Machine-learning estimates, not calculations

Q: What does ML-estimated HSE06 give for the As_C-F_C complex in diamond (C) (remark: shallow levels aren't counted)?
A: The 0/-1 charge-state transition energy above the VBM is 3.08 eV.

Task: estimate the ML-predicted HSE06 result for germanium at a lanthanum site next to a Cl_i interstitial in hexagonal La2O3.
Answer: complex binding energy for total charge +2 0.52 eV

Q: What does ML-HSE06 give for a nearest-neighbor pair of nitrogen substituting for oxygen and substitutional cadmium on the zirconium sublattice in Hf0.5Zr0.5O2 in hafnia's polar orthorhombic form, with Hf and Zr in alternate (001) planes?
A: The binding energy for all-neutral constituents is 2.92 eV.

Task: estimate the ML-HSE06 result for the In_W substitutional defect as a nearest neighbour of Ca on the W sublattice in bulk 2H-WSe2 (remark: shallow levels aren't counted).
Answer: ε(0/-1) − E_V 0.4 eV

Task: estimate the ML-predicted HSE06 result for a complex of Ti substituting for Cd and the Cd vacancy in zinc-blende CdTe (remark: shallow levels aren't counted).
Answer: 0/-1 ionization level above the VBM 1.35 eV

Task: estimate the estimated HSE06 result for interstitial Hf next to interstitial Mn in monoclinic HfO2.
Answer: binding energy for all-neutral constituents 1.62 eV

Task: estimate the ML-estimated HSE06 result for interstitially diffusing Hf [0] in InP (zinc-blende).
Answer: kinetic barrier to long-range diffusion 1.41 eV

Q: What does estimated HSE06 give for a single As atom replacing Al directly beside an interstitial Be atom in alpha-Al2O3 [R-3c]?
A: The binding energy (Fermi level at mid-gap) is 0.7 eV.

Q: What does estimated HSE06 give for Na occupying one Ga site next to Ti on the Ga sublattice in zinc-blende GaP [F-43m]?
A: The binding energy of the pair in charge state 0 is 0.65 eV.

Q: What does estimated HSE06 give for the nearest-neighbour pair of interstitial Ni and S on the C sublattice in 4H-SiC [P63mc] (remark: shallow levels aren't counted)?
A: The +1/0 level relative to the VBM is 2.62 eV.

Q: What does estimated HSE06 give for the O_i defect next to one Sc atom in place of a host Y atom in cubic Y2O3 [Ia-3]?
A: The complex binding energy with E_F at the conduction band's bottom is -0.16 eV.

Q: What does ML-predicted HSE06 give for a Co interstitial beside a Nb_Sn substitution in rutile SnO2?
A: The fixed-charge binding energy for Nb_Sn(+1) + Co_i(+2) → Nb_Sn–Co_i(+3) is -0.7 eV.

Q: What does surrogate HSE06 give for Hf replacing a Zr atom beside C on the Zr site in monoclinic ZrO2 [P21/c]?
A: The fixed-charge binding energy for C_Zr(+3) + Hf_Zr(0) → C_Zr–Hf_Zr(+3) is 0.05 eV.

Task: estimate the estimated r2SCAN result for the interstitial Ta atom [+1] in ZnTe [F-43m] (zinc-blende).
Answer: migration barrier 1.35 eV

Task: estimate the estimated r2SCAN result for O-site Te with an adjacent O vacancy, q = 0 in In2O3 (bixbyite).
Answer: migration barrier 3.15 eV

Task: estimate the estimated HSE06 result for a nearest-neighbor pair of a Be atom at an interstitial site and S in place of one O atom in cubic Sc2O3 [Ia-3] (remark: shallow levels aren't counted).
Answer: ε(0/-1) − E_V 5.52 eV